Calculated results with some random noise added

Compound  System  Theory  Remark  Transition level above valence band (+4/+3) [eV]
m-HfO2  nearest-neighbor pair of niobium on the hafnium site and substitutional nitrogen on the oxygen sublattice  approximate HSE06  the host may rearrange around N_O–Nb_Hf(+4)  1.21